Machine-learning estimates, not calculations

Calculations on O_P-Nb_Ga in gallium phosphide (GaP) with ML-HSE06 hybrid DFT yield a binding energy (Nb_Ga⁰ + O_P⁺¹ → (Nb_Ga-O_P)⁺¹, > 0 is attractive) of 0.9 eV.
Calculations on the phosphorus–vacancy pair moving on the yttrium sublattice in cubic yttrium oxide (Y2O3) (space group Ia-3) (bixbyite, singly negative) with surrogate r2SCAN meta-GGA yield a migration barrier of 3.08 eV.
With ML-r2SCAN meta-GGA, we obtain for the hydrogen–vacancy pair moving on the carbon sublattice in hexagonal silicon carbide (SiC) (space group P63mc) (4H, doubly negative) a migration barrier of 3.36 eV.
With estimated HSE06 hybrid DFT, we obtain for Ga_O-Ca_Zr in monoclinic zirconia (space group P21/c) (remark: shallow levels aren't counted) an ε(+3/+1) − Ev of 2.54 eV.
Calculations on I on O's site next to Ti on In's site in bixbyite In2O3 (space group Ia-3) with ML-HSE06 hybrid DFT yield a binding energy (I_O⁺³ + Ti_In⁺¹ → (I_O-Ti_In)⁺⁴, > 0 is attractive) of -0.52 eV.
With surrogate HSE06 hybrid DFT, we obtain for C_i-F_O in α-quartz silica (space group P3221) a binding energy (F_O⁺¹ + C_i⁺² → (F_O-C_i)⁺³, > 0 is attractive) of -1.68 eV.
Calculations on Y migration by the interstitial mechanism in LiTaO3 (space group R3c) (rhombohedral, charge +3) with estimated r2SCAN meta-GGA yield a migration barrier of 2.58 eV.
With ML-predicted HSE06 hybrid DFT, we obtain for O_i-Cl_O in A-lanthanum oxide (remark: shallow levels aren't counted) an ε(-1/-2) − Ev of 5.15 eV.